Estimated by a model fitted to DFT

[estimated r²SCAN+rVV10] tetragonal Ta2Si(211)/tetragonal BaHCl(001) junction (remark: this method failed a lab check: work of separation): interfacial work of separation = 0.67 J m-2
[estimated r²SCAN+rVV10] Cmcm Zr3AlN(001) on Pbcn FeAl3Si2(100): interfacial work of separation = 2.77 J m-2
[estimated r²SCAN+rVV10] orthorhombic ZrSi(111)/trigonal MgCl2(0001) junction (remark: this method failed a lab check: work of separation): interfacial work of separation = 0.27 J m-2
[estimated r²SCAN+rVV10] hexagonal Zr5Al3C(10-10)/tetragonal AgAlSe2(110) junction (remark: this method failed a lab check: work of separation): interfacial work of separation = 1.81 J m-2